formula & space group & system & method & remark & result \\
\hline
single-layer HfS2 supported on Rh(111) & - & - & ML-r2SCAN+rVV10 & - & unrelaxed work of separation 1.6 J/m² \\
(11-20)-oriented rhombohedral Tl3Nb4O12 surface & R-3m, rhombohedral & - & ML-r²SCAN & - & work function 5.5 eV \\
amorphous Ge59Co28Ba13 oxide & - & - & ML-r²SCAN & a learned potential made the glass & static dielectric constant 9 \\
(111)-oriented tetragonal MgPd6Zn surface & P4/mmm, tetragonal & - & ML-r2SCAN+rVV10 & - & work function 4.6 eV \\
tetragonal CuAlTe2 & I-42d, tetragonal & - & ML-r²SCAN & - & mean lattice thermal conductivity with one isotope of each element at 300 K by the Boltzmann equation in r2SCAN 11 W/(m K) \\
HgxCd1−xTe (x = 0.5)/HgxCd1−xTe (x = 0.125) interface on a (001) CdTe substrate & - & - & ML-HSE06+SOC & this method failed a lab check & hole barrier from the first layer into the second 0.2 eV \\
rhombohedral Li2CrFePt2 & R-3m, rhombohedral & - & ML-r²SCAN & - & plasma frequency 3.2 eV \\
Ag2PbBi & P-6m2 & neutral Bi vacancy, Bi-rich & ML-r²SCAN & - & formation energy 0.9 eV \\
InxGa1−xAs (x = 0.125)/GaAs1−xPx (x = 0.3125) interface on a (001) In0.25Ga0.75As substrate & - & - & ML-HSE06+SOC & this method failed a lab check & electron barrier from the first layer into the second 0.3 eV \\
tetragonal Hf2TiPd3 & I4/mmm, tetragonal & - & ML-GGA-PBEsol & - & formation energy -0.6 eV per atom \\
monoclinic Ni2Pt & P2_1/m, monoclinic & - & ML-r²SCAN & - & shear modulus 87 GPa \\
Sc6TaS5 & C2/m & (131) surface & ML-r²SCAN & - & surface energy 0.8 J/m² \\
monoclinic Li2MgSnTe4 & C2/c, monoclinic & temperature: 300 & ML-r2SCAN+rVV10 & - & mean lattice thermal conductivity with one isotope of each element at 300 K by the Boltzmann equation in r2SCAN 1.3 W/(m K) \\
P4/mmm TiAl(110) contact on Pc Ag2ZnSiS4(010) & - & - & ML-r2SCAN+rVV10 with HSE06 band edges & this method failed a lab check & electron barrier 1.1 eV \\
Pn-3m Cu2O(110) on top of Ia-3 Gd2O3(110), lattice match 2 & - & - & ML-r2SCAN+rVV10 with HSE06 band edges & 4f levels left out & valence offset (film less substrate) 2.2 eV \\
AlSiOxNy glass (Al:Si = 68:32, O:N = 50:50) & - & - & ML-r²SCAN & a learned potential made the glass & static dielectric constant 9 \\
orthorhombic CoPSe & Pmn2_1, orthorhombic & - & ML-r²SCAN & without LO-TO splitting & highest zone-center phonon 426 cm⁻¹ \\
Si0.5Hf0.5O2 glass & - & - & ML-r²SCAN & a learned potential made the glass & static dielectric constant 9 \\
Ge34S21Sn45 glass & - & - & ML-r²SCAN & a learned potential made the glass & static dielectric constant 29 \\
a-HfO2 with a Zr3Si overlayer, interfacial oxygen 2 nm⁻² & - & - & ML-r²SCAN & a learned potential made the glass & unrelaxed work of separation 3.6 J/m² \\
monoclinic Sr2MgReN4 & P2_1/m, monoclinic & - & ML-r2SCAN+rVV10 & - & predicted band gap 0.0 eV \\
Mo in Ni at 450 K & - & - & ML-r²SCAN & - & free energy of segregation to grain boundaries -0.3 eV \\
PbZr0.25Sn0.75O3/KTa0.75Sb0.25O3 on BaZrO3(001) & - & - & an ML model of a dielectric-dependent hybrid+SOC & this method failed a lab check & electron barrier from the first layer into the second -0.5 eV \\
trigonal Nd9Al3O2 & P-3m1, trigonal & - & ML-r2SCAN, quasi-harmonic to first order & - & mean linear thermal expansion at 300 K by r2SCAN 11 10⁻⁶/K \\